Estimates for ideal, clean interfaces

compound, theory, remark, work of separation W_sep [J/m²]
film of Pnma BaBr₂(101) on P2₁/c HfO₂(10-1), ML-estimated r²SCAN+rVV10, -, 0.8
film of Fm-3m Cu(100) on P4/nmm AgLaOS(001), ML-estimated r²SCAN+rVV10, this method failed a lab check: work of separation, 1.8
P-3m1 ZrTe2(0001) on I4/mmm TaNi2(110), ML-estimated r²SCAN+rVV10, -, 1.6
film of P4₂/mnm TaO₂(100) on Fm-3m Rh₂P(110), ML-estimated r²SCAN+rVV10, -, 1
film of I4/m Nb₂₁S₈(100) on Pnma BaH₂(001), ML-estimated r²SCAN+rVV10, this method failed a lab check: work of separation, 1.4
film of Immm Ti₃B₄(001) on Pm-3m TiRu(111), ML-estimated r²SCAN+rVV10, -, 4.1
Fm-3m Co(110) on I4/mmm TiGa3(001), ML-estimated r²SCAN+rVV10, -, 4.2
Pm-3m HoRh(111) on P63/mmc Er(0001), ML-estimated r²SCAN+rVV10, -, 3.3
Fm-3m VH2(111) on Fm-3m Ag(110), ML-estimated r²SCAN+rVV10, -, 1.6
film of Pm-3m TaIr₃(111) on R-3m B₁₃C₂(0001), ML-estimated r²SCAN+rVV10, -, 5.6
Au(111) on LiYF4(112) (scheelite structure), ML-estimated r²SCAN+rVV10, this method failed a lab check: a work of adhesion's change between two substrates, 0.4
film of P6₃/mmc Mg(10-11) on Immm RbO(001), ML-estimated r²SCAN+rVV10, this method failed a lab check: work of separation, 0.2
Zr(0001) in contact with PdCoO₂(01−12), ML-estimated r²SCAN+rVV10, "this method has passed no lab check, and failed one on pairs that react", 4.2
film of Fd-3m ZnGa₂O₄(100) on P4/nmm BiOF(001), ML-estimated r²SCAN+rVV10, -, 1.1
film of Pm-3m LuPd(111) on Fm-3m NbN(100), ML-estimated r²SCAN+rVV10, -, 1.9
Na(110) in contact with MgF₂(101), ML-estimated r²SCAN+rVV10, this method failed a lab check: a work of adhesion's change between two substrates, 0.4
Cmcm HfGe2(001) on Pm-3m PrMg(110), ML-estimated r²SCAN+rVV10, -, 2.2
film of P6₃/mmc Ru(10-10) on P6₃/mmc Ti₃AlC₂(0001), ML-estimated r²SCAN+rVV10, -, 5.8
film of P4/mmm NbRu(101) on P4/mbm Mo₃B₂(201), ML-estimated r²SCAN+rVV10, -, 5.1
Ru(0001) on Na2O(110) (antifluorite structure), ML-estimated r²SCAN+rVV10, this method failed a lab check: a work of adhesion's change between two substrates, 1.2
film of Fdd2 Y₃Ge₅(011) on Fm-3m NbN(100), ML-estimated r²SCAN+rVV10, -, 1.6
P4/mbm Mo3B2(201) on Pnma LaYO3(100), ML-estimated r²SCAN+rVV10, this method failed a lab check: work of separation, 2.1
film of I4₁/amd Sn(100) on Fd-3m ZrMo₂(110), ML-estimated r²SCAN+rVV10, -, 3.3
film of R-3m Pt₂Te₃(0001) on F-43m ZnSe(111)A, ML-estimated r²SCAN+rVV10, this method failed a lab check: work of separation, 0.4